Estimates, from a fitted model

Columns: ML-estimated energy gap [electron volts]; ML-estimated coefficient of thermal conductivity [W/(m K)]
CaSr3Ti4O12 3.28 3.82
monoclinic Dy4Se3O4 [C2/m] 1.79 3.26
Ta0.5Hf0.5N0.09O1.91 2.81 2.58
Sb1.96Fe0.04Se3 1.07 0.91
Na3LuBr6 5.41 0.81
Tl3NbSe4 1.73 0.347
KSmGeS4 [P21] 3.10 1.20
monoclinic Ge(SeS3)2 [P2_1/c] 2.37 1.91
LiEu2Nb3O11 3.41 2.56
CdSb2MoO7 3.34 1.31
Gd2FeAsO6 1.85 2.54
Cu6Ta2.1V1.9S22 1.27 2.13
Mg2SiSe4 3.02 1.66
Cs11Zn8As3P6 1.19 0.96
PrBr0.2I0.8O 4.44 2.15
Sr2SmAlSe5 2.56 0.76
cesium tetramolybdate 3.28 1.71
Rb3Ag8.25Na0.75As4S16 2.42 0.399
K5TmSnP4 1.27 1.02
RbZrS3Ag 1.82 0.76
Bi2Se2.06S0.94 0.40 1.04
KGaTe2 1.65 1.27
KAgBr2 3.63 0.67
Ir0.58Rh0.342Cr0.018Se2 0.58 3.22